Estimated by a model fitted to DFT

Fm$\bar{3}$m DyH$_{2}$(110)/Pm$\bar{3}$m BaNbO$_{3}$(100) interface
functional: ML-predicted r2SCAN+rVV10
work of separation: 1.92 J/m²

P3$_{1}$21 BeF$_{2}$(10$\bar{1}$0)/R$\bar{3}$ ZnTiO$_{3}$(0001) interface
functional: ML-predicted r2SCAN+rVV10
work of separation: 1.05 J/m²

Fm$\bar{3}$m NdSb(100)/R$\bar{3}$m TlBiTe$_{2}$(10$\bar{1}$4) interface
functional: ML-predicted r2SCAN+rVV10
remark: this method failed a lab check: work of separation
work of separation: 0.92 J/m²

Fm-3m Au(100) on Fm-3m Co2MnGe(100)
functional: ML-predicted r2SCAN+rVV10
work of separation: 3.69 J/m²

I$\bar{4}$ Zr$_{3}$Te(101)/I4/mmm SrGa$_{4}$(101) interface
functional: ML-predicted r2SCAN+rVV10
work of separation: 2.56 J/m²

P6$_{3}$/mmc Lu(10$\bar{1}$1)/P$\bar{3}$m1 MgCl$_{2}$(0001) interface
functional: ML-predicted r2SCAN+rVV10
remark: this method failed a lab check: work of separation
work of separation: 0.38 J/m²

Im$\bar{3}$m Mo(111)/Pnma Ir$_{2}$Si(100) interface
functional: ML-predicted r2SCAN+rVV10
work of separation: 5.76 J/m²

P-6m2 TaN(10-10) on R-3c Zr3O(11-23)
functional: ML-predicted r2SCAN+rVV10
work of separation: 3.86 J/m²

Fm$\bar{3}$m CoSi$_{2}$(110)/I$\bar{4}$2m Ag$_{2}$ZnSnS$_{4}$(001) interface
functional: ML-predicted r2SCAN+rVV10
remark: this method failed a lab check: work of separation
work of separation: 0.96 J/m²

I4/mmm MoSi$_{2}$(101)/I4/mmm VNi$_{3}$(101) interface
functional: ML-predicted r2SCAN+rVV10
work of separation: 4.67 J/m²

Im$\bar{3}$m Na(110)/Fm$\bar{3}$m NaH(100) interface
functional: ML-predicted r2SCAN+rVV10
remark: this method failed a lab check: work of separation
work of separation: 0.24 J/m²

Cmcm TiSi$_{2}$(021)/Fd$\bar{3}$m ZrW$_{2}$(110) interface
functional: ML-predicted r2SCAN+rVV10
work of separation: 4.67 J/m²